Estimates, from a fitted model

Table. ML-estimated bandgap [electronvolts].
YLaAs2O8 5.53
huntite-type PrAl3B4O12 6.95
Na4Cd2Ge6Se17S 2.29
BeEu$_{2}$As$_{2}$ 0.75
N0.3F1.7 6.63
Bi3KO9Zn4 2.68
TlLiHgGeTe$_{4}$ 0.64
Sb0.76Bi0.24SI 1.71